- amorphous Ga0.5Si0.5O1.07N0.46 on Ge: ML-r2SCAN with hybrid band edges (remark: a learned potential made the glass; this method failed a lab check) E$_c$(Ga$_{0.5}$Si$_{0.5}$O$_{1.07}$N$_{0.46}$) - E$_c$(Ge) 1.9 eV
- Si$_{0.9}$Al$_{0.1}$O$_{1.95}$ in contact with GaSb: ML-r2SCAN with hybrid band edges (remark: a learned potential made the glass; this method failed a lab check) E$_c$(Si$_{0.9}$Al$_{0.1}$O$_{1.95}$) - E$_c$(GaSb) 3.9 eV
- Ge$_{0.7}$Sm$_{0.3}$O$_{1.35}$N$_{0.34}$ in contact with GaN: ML-r2SCAN with hybrid band edges (remark: a learned potential made the glass; this method failed a lab check; 4f levels left out) E$_c$(Ge$_{0.7}$Sm$_{0.3}$O$_{1.35}$N$_{0.34}$) - E$_c$(GaN) 1.0 eV
- Si$_{0.9}$Hf$_{0.1}$O$_2$ in contact with Si: ML-r2SCAN with hybrid band edges (remark: a learned potential made the glass; this method failed a lab check) E$_c$(Si$_{0.9}$Hf$_{0.1}$O$_2$) - E$_c$(Si) 2.9 eV
- amorphous Si0.7Y0.3O1.85 on monolayer WS2: ML-r2SCAN with hybrid band edges (remark: a learned potential made the glass; this method failed a lab check) E$_c$(Si$_{0.7}$Y$_{0.3}$O$_{1.85}$) - E$_c$(WS$_2$) 2.4 eV
- AlO$_{0.33}$N$_{0.78}$ in contact with Ge: ML-r2SCAN with hybrid band edges (remark: a learned potential made the glass; this method failed a lab check) E$_c$(Al$_1$O$_{0.33}$N$_{0.78}$) - E$_c$(Ge) 1.8 eV
- La$_{0.8}$Al$_{0.2}$O$_{1.5}$ in contact with Ga$_2$AsP: ML-r2SCAN with hybrid band edges (remark: a learned potential made the glass; this method failed a lab check) E$_c$(La$_{0.8}$Al$_{0.2}$O$_{1.5}$) - E$_c$(Ga$_2$AsP) 1.7 eV
- Si$_{0.9}$Sc$_{0.1}$O$_{1.95}$ in contact with AlGaAs$_2$: ML-r2SCAN with hybrid band edges (remark: a learned potential made the glass; this method failed a lab check) E$_c$(Si$_{0.9}$Sc$_{0.1}$O$_{1.95}$) - E$_c$(AlGaAs$_2$) 2.9 eV
- amorphous Hf0.6Sc0.4O1.8 on GaN: ML-r2SCAN with hybrid band edges (remark: a learned potential made the glass; this method failed a lab check) E$_c$(Hf$_{0.6}$Sc$_{0.4}$O$_{1.8}$) - E$_c$(GaN) 1.8 eV
- Y$_{0.6}$Dy$_{0.4}$O$_{1.29}$N$_{0.14}$ in contact with 4H-SiC: ML-r2SCAN with hybrid band edges (remark: a learned potential made the glass; this method failed a lab check; 4f levels left out) E$_c$(Y$_{0.6}$Dy$_{0.4}$O$_{1.29}$N$_{0.14}$) - E$_c$(4H-SiC) -0.1 eV
- Tm$_{0.9}$Hf$_{0.1}$O$_{1.55}$ in contact with GaN: ML-r2SCAN with hybrid band edges (remark: a learned potential made the glass; this method failed a lab check; 4f levels left out) E$_c$(Tm$_{0.9}$Hf$_{0.1}$O$_{1.55}$) - E$_c$(GaN) 1.4 eV
- Si$_{0.7}$Al$_{0.3}$O$_{1.85}$ in contact with 4H-SiC: ML-r2SCAN with hybrid band edges (remark: a learned potential made the glass; this method failed a lab check) E$_c$(Si$_{0.7}$Al$_{0.3}$O$_{1.85}$) - E$_c$(4H-SiC) 2.4 eV
- amorphous GeO on GaN: ML-r2SCAN with hybrid band edges (remark: a learned potential made the glass; this method failed a lab check) E$_c$(GeO) - E$_c$(GaN) 1.3 eV
- amorphous Si0.9Al0.1O0.43N1.01 on Si3Ge: ML-r2SCAN with hybrid band edges (remark: a learned potential made the glass; this method failed a lab check) E$_c$(Si$_{0.9}$Al$_{0.1}$O$_{0.43}$N$_{1.01}$) - E$_c$(Si$_3$Ge) 2.3 eV
- Dy$_{0.6}$Al$_{0.4}$O$_{1.5}$ in contact with ML MoS$_2$: ML-r2SCAN with hybrid band edges (remark: a learned potential made the glass; this method failed a lab check; 4f levels left out) E$_c$(Dy$_{0.6}$Al$_{0.4}$O$_{1.5}$) - E$_c$(MoS$_2$) 3.2 eV
- Zr$_{0.8}$Hf$_{0.2}$O$_{1.22}$N$_{0.52}$ in contact with GaN: ML-r2SCAN with hybrid band edges (remark: a learned potential made the glass; this method failed a lab check) E$_c$(Zr$_{0.8}$Hf$_{0.2}$O$_{1.22}$N$_{0.52}$) - E$_c$(GaN) 0.7 eV
- Lu$_{0.7}$Pr$_{0.3}$O$_{1.5}$ in contact with GaN: ML-r2SCAN with hybrid band edges (remark: a learned potential made the glass; this method failed a lab check; 4f levels left out) E$_c$(Lu$_{0.7}$Pr$_{0.3}$O$_{1.5}$) - E$_c$(GaN) 1.4 eV
- Sr$_{0.8}$Ga$_{0.2}$O$_{1.1}$ in contact with GaN: ML-r2SCAN with hybrid band edges (remark: a learned potential made the glass; this method failed a lab check) E$_c$(Sr$_{0.8}$Ga$_{0.2}$O$_{1.1}$) - E$_c$(GaN) 1.2 eV
- DyLaO$_3$ in contact with ML WS$_2$: ML-r2SCAN with hybrid band edges (remark: a learned potential made the glass; this method failed a lab check; 4f levels left out) E$_c$(DyLaO$_3$) - E$_c$(WS$_2$) 3.3 eV
- Be$_{0.8}$Si$_{0.2}$O$_{1.2}$ in contact with Ge: ML-r2SCAN with hybrid band edges (remark: a learned potential made the glass; this method failed a lab check) E$_c$(Be$_{0.8}$Si$_{0.2}$O$_{1.2}$) - E$_c$(Ge) 4.1 eV
- Ta$_{0.8}$Hf$_{0.2}$O$_{2.4}$ in contact with 4H-SiC: ML-r2SCAN with hybrid band edges (remark: a learned potential made the glass; this method failed a lab check) E$_c$(Ta$_{0.8}$Hf$_{0.2}$O$_{2.4}$) - E$_c$(4H-SiC) 0.4 eV
- Al$_2$Hf$_2$O$_7$ in contact with SiGe: ML-r2SCAN with hybrid band edges (remark: a learned potential made the glass; this method failed a lab check) E$_c$(Al$_2$Hf$_2$O$_7$) - E$_c$(SiGe) 2.2 eV
- Ta$_{0.9}$Pr$_{0.1}$O$_{2.4}$ in contact with GaAs: ML-r2SCAN with hybrid band edges (remark: a learned potential made the glass; this method failed a lab check; 4f levels left out) E$_c$(Ta$_{0.9}$Pr$_{0.1}$O$_{2.4}$) - E$_c$(GaAs) 1.2 eV
- Zr$_{0.8}$Sr$_{0.2}$O$_{1.1}$N$_{0.47}$ in contact with GaN: ML-r2SCAN with hybrid band edges (remark: a learned potential made the glass; this method failed a lab check) E$_c$(Zr$_{0.8}$Sr$_{0.2}$O$_{1.1}$N$_{0.47}$) - E$_c$(GaN) 1.1 eV